# Values estimated by a neural network for materials that may not exist

We ran ML-r2SCAN+U on WO(PO4) (space group Pna21) and found that its energy of formation is -2.32 eV/atom.
We ran ML-r2SCAN+rVV10 with HSE06 band edges on the TiN(100)/InGaP2(112) [zincblende (110)] interface (remark: this method failed a lab check) and found that its electron barrier is 0.96 eV.
When La2NbAsO6 (space group No. 14) is calculated with ML-r2SCAN+U, the mean electron mass is 2.24 m_e.
We ran ML-r2SCAN+rVV10 with HSE06 band edges on Zr(0001) on SrMoO4(112) (scheelite structure) and found that its electron barrier is 0.68 eV.
When the (10-1) face of RbLiZrTe3 (space group No. 11) is calculated with ML-r2SCAN+rVV10, the ionization energy is 3.28 eV.
When SrPt2AuCr (space group P4mm) is calculated with ML-r²SCAN, the shear modulus is 39.6 GPa.
When melt-quenched amorphous Al0.72La0.28O1.167N0.222 is calculated with ML-r²SCAN (remark: a learned potential made the glass), the formation energy is -2.94 eV/atom.
When Y3InTe6 (space group No. 12) is calculated with ML-HSE, the static permittivity is 21.2.